Zr2S3 (Immm) / ML-r2SCAN / α<sub>V</sub>/3 at 300 K 10 ppm/K
PbTe(100)/trigonal SiO<sub>2</sub>(10-10) heterostructure / ML-r2SCAN+rVV10 with HSE06 band edges / hole barrier from PbTe into SiO<sub>2</sub> 3.7 eV
amorphous Ni65Zr35 oxide / ML-r2SCAN+rVV10 (remark: a learned potential made the glass) / mass per unit volume 5.7 g/cc
amorphous Si62Ta38 oxynitride with 23% N / ML-r2SCAN (remark: a learned potential made the glass) / E<sub>form</sub> -2.4 eV per atom
MgCdSiS<sub>4</sub> (P2/c) / ML-r2SCAN+rVV10 / conduction-band effective mass 0.4 m_e
Ba<sub>2</sub>MgBiSb (Cmc2<sub>1</sub>), cesium-for-barium substitution / ML-HSE06 (remark: further charges may be stable) / ε(-1/0) − E<sub>v</sub> 0.0 eV
MgNiF<sub>4</sub> (Cmc2<sub>1</sub>), migration of the fluorine interstitial, ion charge: -1, path: the easiest / ML-r2SCAN+U on a learned potential's paths / migration barrier 0.1 eV
LaNiBN (P4/nmm), neutral nitrogen monovacancy, N-rich / ML-r2SCAN / ΔE<sub>f</sub> 3.1 eV
junction between In<sub>0.875</sub>Al<sub>0.125</sub>P<sub>0.9375</sub>Sb<sub>0.0625</sub> and Al<sub>0.9375</sub>Ga<sub>0.0625</sub>As<sub>0.5</sub>P<sub>0.375</sub>Sb<sub>0.125</sub>, (001) orientation, at the in-plane lattice constant of GaAs / ML-HSE06+SOC (remark: this method failed a lab check) / hole barrier from In<sub>0.875</sub>Al<sub>0.125</sub>P<sub>0.9375</sub>Sb<sub>0.0625</sub> into Al<sub>0.9375</sub>Ga<sub>0.0625</sub>As<sub>0.5</sub>P<sub>0.375</sub>Sb<sub>0.125</sub> 0.2 eV
Bi<sub>4</sub>Ga<sub>2</sub>O<sub>9</sub> (P2<sub>1</sub>/c) / ML-r2SCANh (remark: without LO-TO splitting) / highest Γ-point phonon frequency 737 cm^-1
ThTe(100) on a NaMgAs(001) substrate / ML-r2SCAN+rVV10 with HSE06 band edges (remark: this method failed a lab check) / Schottky barrier to the conduction band 0.0 eV
Zr<sub>4</sub>Si<sub>3</sub>SnTe<sub>12</sub>S<sub>4</sub> (Cmc2<sub>1</sub>) / ML-vdW-DF-cx / estimated band gap 0.2 eV
Zn3CdSe4 (P-43m) / ML-r2SCAN / isotope-pure κ<sub>ph</sub> at T = 300 K, averaged over directions (BTE, r2SCAN) 9 W/m-K
stack with a mixed oxide of gallium (75%) and vanadium (25%) between amorphous SiO<sub>2</sub> and amorphous HfO<sub>2</sub> / ML-r2SCAN (remark: a learned potential made the glass; this method failed a lab check; the HfO2 is largely crystalline) / threshold voltage shift ΔV<sub>th</sub> 0.08 V
amorphous Te<sub>0.64</sub>Zn<sub>0.27</sub>Sn<sub>0.09</sub>O<sub>1.73</sub> / ML-r2SCAN+rVV10 (remark: a learned potential made the glass) / mass per unit volume 5.6 g/cc
Hf2Cu3Al3 (Pmmm) / ML-r2SCAN / bare plasma frequency ω<sub>pl</sub> 4.6 eV